formula  symmetry  theory  E_surf [J m-2]
SnNiBi(012)  Pnma, no. 62  ML-r2SCAN meta-GGA  0.6